About these data: all values are estimated by a machine-learned model of the named method and are neither calculated nor measured. Some random noise has been added.

Method: ML-predicted r²SCAN+rVV10; property: work of separation (relaxed, with the impurity staying on whichever surface gives the lower energy); structure: CdF2(111) covered first with H at a dose of 8.0e14 cm^-2 and then with Pd(001) (remark: this method failed a lab check: a work of adhesion's change between two substrates); value: about 0.9 J/m^2.
Note on Ti5Si3(10-10) coated with Ta(110), with 1.2e15 C atoms per square centimetre at the boundary (remark: not checked against measurements): work of separation with ML-predicted DFT (r2SCAN) is 3.0 J/m^2.
In this work, the relaxed separation work for the Cr(110)/Ta2C(0001) interface with 4.4 atoms/nm² of C (remark: not checked against measurements) at the ML-predicted DFT (r2SCAN) level is 6.00 J/m^2.
This section concerns an interface holding F at an areal density of 9.2 nm^-2 between Cu(111) and HfSiO4(101) (remark: this method failed a lab check: a work of adhesion's change between two substrates), whose work of separation after relaxation in ML-predicted r²SCAN+rVV10 is 1.1 J/m^2.
This section concerns Cu(111) in contact with NaTaO3(010) across an interface containing 1.3e15 C atoms per square centimetre (remark: this method failed a lab check: a work of adhesion's change between two substrates), whose film-substrate work of separation (including relaxation, with the impurity remaining on the surface where it is more stable) in ML-predicted r²SCAN+rVV10 is 0.6 J/m^2.
Here the interfacial work of separation (both surfaces relaxed, impurity retained by the one that binds it more strongly) for the Tl(0001)-on-Pd2Si(0001) interface carrying a sheet density of 1.1e15 F atoms per cm² (remark: this method has passed no lab check, and failed one on pairs that react) is given by ML-predicted r²SCAN+rVV10 as about 0.8 J/m^2.
Within the ML-predicted r²SCAN+rVV10 approximation, the relaxed work of separation (impurity left on the energetically preferred surface) for Ta(110)/baddeleyite-type HfO2(-111) with 4.6 N atoms per square nanometre between film and substrate (remark: this method failed a lab check: a work of adhesion's change between two substrates) takes the value 1.8 J/m^2.
In this work, the impurity-modified work of separation for a layer of Cr(110) on a substrate of Na2O(111) with P at a coverage of 0.19 ML sandwiched between them (remark: this method failed a lab check: a work of adhesion's change between two substrates) at the ML-predicted r²SCAN+rVV10 level is about 1.0 J/m^2.
[ML-predicted r²SCAN+rVV10] The relaxed work of separation (cost per unit area of detaching the film, with the impurity on the more favourable face) for a layer of Ti(0001) on a substrate of Sr-terminated SrHfO3(010) with 3.0 S atoms per square nanometre sandwiched between them (remark: this method failed a lab check: a work of adhesion's change between two substrates) is 1.6 J/m^2.
For a system consisting of the interface between Ni(001) and tetragonal zirconia-type ZrO2(101) containing an amount of O equivalent to 0.53 ML (remark: this method failed a lab check: a work of adhesion's change between two substrates), the ML-predicted r²SCAN+rVV10 relaxed separation work (lower of the values for leaving the impurity on the film or on the substrate) is 1.1 J/m^2.
The ML-predicted DFT (r2SCAN) functional places the separation energy per unit area (after relaxation, impurity kept on the side that minimizes the energy) for a layer of Au(001) on a substrate of Al-terminated Nb2AlC(0001) with 8.0e14 atoms/cm² of Si sandwiched between them (remark: not checked against measurements) at about 1.7 J/m^2.
Property: relaxed interfacial work of separation; system: the Au(001)/TiN(001) interface after the addition of B at a coverage of 0.80 ML (remark: this method has passed no lab check, and failed one on pairs that react); ML-predicted r²SCAN+rVV10 value: 2.05 J/m^2.
When SnO2(101) coated with Ag(001), with C at 10.4 atoms per nm² at the boundary (remark: this method failed a lab check: a work of adhesion's change between two substrates) is treated with ML-predicted r²SCAN+rVV10, the work of separation (relaxed, with the impurity staying on whichever surface gives the lower energy) is 0.73 J/m^2.
